Every entry in this file is a machine-learned estimate of what the listed functional would return, not a calculated or measured result. Some random noise has been added.

If you need the pairwise binding energy for a single Mn atom replacing Ge as a nearest neighbour of Mg on the Ge sublattice in Ge (Fd-3m) (remark: all defects neutral), ML-HSE06 gives 0.5 eV.
System: Sn at a site normally held by Ti with C at a site normally held by O as its nearest neighbour in tetragonal SrTiO3 (remark: all defects neutral); functional: ML-HSE06; pairwise binding energy: about 0.0 eV.
Method: ML-r2SCAN; property: dopant segregation energy; structure: Ti at an interstitial site in the interfacial region of YSi/Ge(001) (remark: an idealized interface); value: -1.6 eV.
With ML-HSE06, the neutral binding energy (referenced to the two isolated neutral defects, positive if pairing is favoured) for a defect pair in Ge with N on the Ge sublattice next to the H_i defect is 2.0 eV.
For Zr at an interstitial site at the Ge(001) face beneath a layer of Mg (remark: an idealized interface), the ML-r2SCAN segregation energy (minimum dopant energy over interface sites minus its energy within the semiconductor) is -1.80 eV.
ML-r2SCAN relaxed separation energy per unit area for the Bi(0001)/WO3(-101) (monoclinic tungsten trioxide structure) junction incorporating Zr at 1.83 monolayer coverage (remark: not checked against measurements): 1.1 J/m².
In the ML-r2SCAN description of the interface between Ag(111) and α-MoB-type MoB(112) containing N at 1/2 monolayer coverage (remark: not checked against measurements), the relaxed separation work (lower of the values for leaving the impurity on the film or on the substrate) is 0.9 J/m2.
Within ML-r2SCAN+rVV10, the work of separation for an overlayer of Ru(0001) on MgGa2O4(001) (spinel structure) with 4.3 H atoms per square nanometre at the buried interface (remark: this method failed a lab check: a work of adhesion's change between two substrates) comes to 0.98 J/m2.
Result for a pair of adjacent defects in TiO2 (I41/amd) comprising a single Mo interstitial and the Ca-on-Ti substitution, ML-HSE06 level, pair stabilization energy (energy saved by combining two neutral defects into a neutral complex): 3.90 eV.
ML-HSE06 | an interstitial Au atom with a single La atom replacing Ga as its nearest neighbour in Ga2O3 (C2/m) | pair binding energy (energy of the isolated neutral defects minus that of the neutral pair) | about 0.1 eV
For reference, the ML-r2SCAN film-substrate work of separation (including relaxation, with the impurity remaining on the surface where it is more stable) for the Pd(111)/delafossite-type PtCoO2(11-20) interface with 1.3e15 Zr atoms per square centimetre (remark: not checked against measurements) is 4.3 J/m2.
